Estimated by a model fitted to DFT

ML-predicted r2SCAN predicts that Sc migration by the vacancy mechanism in TaC (space group Fm-3m) (rock-salt, on C's site, paired with a vacancy of C) has a migration energy of 3.92 eV.

ML-estimated HSE06 predicts that Se in interstitial configuration with charge -2 in HfZrO4 (ordered ferroelectric) has a migration barrier of 1.17 eV.

surrogate HSE06 predicts that Fe atom at an interstitial site carrying total charge +1 in ZrO2 (space group P21/c) (monoclinic) has a diffusion barrier of 2.74 eV.

ML-r2SCAN gives N on interstitial sites in charge state +1 in CdTe (space group F-43m) (zinc-blende) a long-range migration barrier of 0.86 eV.

ML-HSE06 predicts that the -2 state of In on C moving with a neighbouring V_C in SiC (space group P63mc) (4H) has a diffusion barrier of 5.31 eV.

ML-estimated r2SCAN predicts that P on interstitial sites with charge +1 in AlAs (zinc-blende) has a migration enthalpy of 0.84 eV.

ML-HSE06 predicts that the Li_B–V_B complex with charge -5 in BN (space group F-43m) (zinc-blende) has a migration energy of 3.06 eV.

ML-predicted HSE06 gives interstitial W [+2] in Sc2O3 (space group Ia-3) (bixbyite) a migration barrier of 2.41 eV.

ML-predicted r2SCAN gives the P_O-V_O pair with charge -1 in BeO (wurtzite) a migration barrier of 5.05 eV.

surrogate r2SCAN predicts that the +2 state of interstitial Fe atoms in LaAlO3 (space group R-3c) (rhombohedral) has a migration barrier of 1.85 eV.

ML-predicted HSE06 predicts that interstitial Co, q = +3 in Y2O3 (bixbyite) has a hopping barrier for long-range diffusion of 1.75 eV.

surrogate r2SCAN predicts that vacancy-mediated Y diffusion in ZnSe (space group F-43m) (zinc-blende, on Zn's site, paired with a vacancy of Zn, charge -1) has a migration barrier of 1.66 eV.

ML-predicted r2SCAN predicts that Ru_int [+3] in In2O3 (bixbyite) has a migration barrier of 1.74 eV.

ML-estimated r2SCAN gives interstitial molybdenum diffusion in ZnS (space group F-43m) (zinc-blende, charge 0) a kinetic barrier to long-range diffusion of 1.14 eV.

ML-predicted r2SCAN gives the +1 state of the interstitial Pt atom in bulk 2H-WSe2 a migration enthalpy of 0.82 eV.

surrogate r2SCAN predicts that diffusing Pt interstitials [+1] in hafnon, HfSiO4 has a hopping barrier for long-range diffusion of 0.84 eV.